Estimated by a model fitted to DFT

We ran ML-estimated r2SCAN+rVV10 on TiAl$_{3}$ (112) on PtS (112) (remark: this method failed a lab check: work of separation) and found that its work of separation is 2.68 J/m². When HfB$_{2}$ (0001) on Sr$_{3}$Ti$_{2}$O$_{7}$ (001) is calculated with ML-estimated r2SCAN+rVV10 (remark: this method failed a lab check: work of separation), the work of separation is 1.51 J/m². When TmTl (111) on BeO$_{2}$H$_{2}$ (101) is calculated with ML-estimated r2SCAN+rVV10 (remark: this method failed a lab check: work of separation), the work of separation is 1.08 J/m². We ran ML-estimated r2SCAN+rVV10 on hexagonal YSi$_{2}$ (10-10) on CrB$_{4}$ (100) and found that its work of separation is 3.82 J/m².